Estimates, from a fitted model

# ML-estimated volume per atom [Å^3]; ML-estimated thermal conductivity [W/(cm K)]; ML-estimated melting point [K]; ML-estimated formation enthalpy [eV/atom]
BN3Sr3 = 17.74 0.034 1500 -1.04
BaFe3O13P3 = 12.80 0.035 1400 -2.41
Gd0.3Tb0.7Sb = 29.5 0.070 2200 -1.25
BeFO3Sr2 = 13.64 0.020 1700 -3.28
BiNaO4Pd2 = 13.54 0.034 1300 -1.08
Tc2Ti = 15.15 0.23 2200 -0.34
Mo6PrS7.5O0.5 = 18.14 0.020 1700 -1.04
AlCl11Zn2Zr = 26.8 0.0077 560 -1.75
H3NiSr = 10.00 0.36 1200 -0.46
Hg7Co5.64Ni0.36 = 16.53 0.14 930 0.13
AgO16Rb7W4 = 19.36 0.009 1000 -2.17
NiH4Br2I2C6O = 18.54 0.023 570 -0.15
Be6Fe5KNa2O15 = 11.06 0.053 1500 -2.25
Lu4O7S3Si2 = 14.08 0.028 2000 -3.16
As8Br2Cu2Se3 = 25.1 0.011 700 -0.20
BiI2Li5S3 = 23.3 0.0066 1000 -1.13